At the ML-r²SCAN on a learned potential's paths level, La migration by the vacancy mechanism in La3FeBi2O9 (Pnnm) (charge: 3, path: the easiest) shows a migration barrier of 2.27 eV.

According to ML-r²SCAN on a learned potential's paths, Ge migration by the vacancy mechanism in YSnGe (Cmcm) (path: the easiest) has a migration barrier of 0.67 eV.

According to ML-r²SCAN on a learned potential's paths, O vacancy hopping in Tc2MnO6 (#162) (ion charge: -2, path: the easiest) has a migration barrier of 0.98 eV.

According to ML-r²SCAN on a learned potential's paths, Cu vacancy hopping in Hg6Ni3CuEr3K3 (#147) (path: the easiest) has a migration barrier of 1.33 eV.

At the ML-r²SCAN on a learned potential's paths level, Ba migration by the interstitial mechanism in Ba2SnGeO6 (Fm-3m) (charge: 2, path: the easiest) shows a migration barrier of 0.59 eV.

At the ML-r²SCAN on a learned potential's paths level, Cr_i diffusion in In7Cr7MnScS16 (#121) (ion charge: 1, path: the easiest) shows a migration barrier of 1.11 eV.

According to ML-HSE06 on a learned potential's paths, Al migration by the interstitial mechanism in BiAlSb2 (P-4m2) (charge: 3, path: the easiest) has a migration barrier of 0.65 eV.

According to ML-r²SCAN on a learned potential's paths, O_i diffusion in Hf2Li6O7 (#15) (ion charge: 2, path: the easiest) has a migration barrier of 0.90 eV.